Q: What does ML-r²SCAN give for BP7N6O10 [Cm]?
A: The formation energy per atom is -1.57 eV/atom.

Task: estimate the ML-r²SCAN result for Ca31Al12Zn6 [I4/m].
Answer: formation energy per atom -0.20 eV/atom